Estimated by a model fitted to DFT

When monoclinic hafnium tritelluride (001)/cubic titanium nitride (100) is calculated with ML-r²SCAN+rVV10, the ideal work of separation (W_sep) is 1.2 J/m2.

When cobalt(0001) on top of vanadium monoboride (101) is calculated with ML-r²SCAN+rVV10 (remark: this method has passed no lab check, and failed one on pairs that react), the separation work is 4.3 J/m2.